ML estimates for real and hypothetical materials.

When CsRbLi4As2 (Pmm2) is calculated with ML-HSE06 hybrid DFT, the estimated E_gap is 1.2 eV.